Machine-learning estimates, not calculations

- zinc-blende GaP, mobile interstitial Sn in the +2 charge state: ML-estimated HSE06 energy barrier for diffusion (excluding formation) 1.38 eV
- zinc-blende AlAs, interstitial W atom in charge state +4: estimated HSE06 rate-limiting migration barrier 2.07 eV
- BN, B-site La with an adjacent B vacancy, q = -3, zinc-blende: estimated HSE06 hopping barrier for long-range diffusion 3.88 eV
- zinc-blende ZnSe, mobile interstitial S in the +2 charge state: estimated r2SCAN kinetic barrier to long-range diffusion 0.84 eV